## Cd3SeS2 in Imm2
ML-HSE results
E_form: -0.76 eV/atom

## KLa(SeO₃)Cl₂ in P1̄
ML-r2SCAN and r2SCAN+rVV10 results
εs: 8.4

## GaP(110) covered by Ag₂SO₄(011)
ML-r2SCAN+rVV10 results
remark: this method failed a lab check
work of separation: 1.08 J/m2

## In₀.₈₇₅Al₀.₁₂₅Sb/InAs (substrate: In₀.₅Al₀.₅Sb(001))
ML-HSE06 with spin–orbit coupling results
remark: this method failed a lab check
valence band lineup (In₀.₈₇₅Al₀.₁₂₅Sb measured from InAs): 0.39 eV

## Na₄Nb₂S₁₁ in C2
ML-r²SCAN results
E_form: -0.96 eV/atom

## Fm-3m NdN(100) on Fm-3m KI(100)
ML-r2SCAN+rVV10 with HSE06 band edges results
remark: 4f levels left out
valence band lineup (NdN measured from KI): 2.67 eV

## ordered Cs₁.₅K₀.₅GeO₃ in P4mm
ML-r²SCAN results
shear modulus G: 15.8 GPa

## Mn in P6₃/mmc, dilute Sc impurity
ML-r²SCAN results
heat of solution with respect to the pure elemental solute: 0.04 eV